Estimated by a model fitted to DFT

At the surrogate HSE06 hybrid DFT level, Br(O)–Ti(Al) in θ-aluminum oxide shows an E_bind ((Br(O)-Ti(Al))⁺² from Br(O)⁺¹ + Ti(Al)⁺¹, energy cost of separating the pair) of -0.47 eV.
According to ML-HSE06 hybrid DFT, In(Ga)–Re(Ga) in alpha-gallium(III) nitride has an E_bind (Fermi level at the valence band maximum, energy cost of separating the pair) of -0.06 eV.
At the ML-predicted HSE06 hybrid DFT level, C(i)–H(i) in alpha-quartz silicon dioxide (space group P3_221) shows an E_bind ((C(i)-H(i))⁻¹ from C(i)⁰ + H(i)⁻¹, energy cost of separating the pair) of 3.52 eV.
According to ML-estimated HSE06 hybrid DFT, C(Hf)–Ti(Si) in hafnium orthosilicate (HfSiO4) (space group I4_1/amd) has an E_bind ((C(Hf)-Ti(Si))⁻² from C(Hf)⁻² + Ti(Si)⁰, energy cost of separating the pair) of 1.48 eV.
According to ML-HSE06 hybrid DFT, Ge(Si)–O(i) in β-silicon carbide has an E_bind (neutral defects, energy cost of separating the pair) of -0.14 eV.
According to ML-estimated HSE06 hybrid DFT, B on Zr's site next to C on O's site in monoclinic ZrO2 (space group P21/c) has an E_bind ((B(Zr)-C(O))⁺¹ from B(Zr)⁻¹ + C(O)⁺², energy cost of separating the pair) of 3.54 eV.
At the surrogate HSE06 hybrid DFT level, Sb on Zn's site next to interstitial Zn in wurtzite ZnO (space group P63mc) shows an E_bind ((Sb(Zn)-Zn(i))⁺⁵ from Sb(Zn)⁺³ + Zn(i)⁺², energy cost of separating the pair) of -2.52 eV.
According to surrogate HSE06 hybrid DFT, Ag on La's site next to interstitial Co in hexagonal La2O3 (space group P-3m1) has an E_bind ((Ag(La)-Co(i))⁰ from Ag(La)⁻² + Co(i)⁺², energy cost of separating the pair) of 1.3 eV.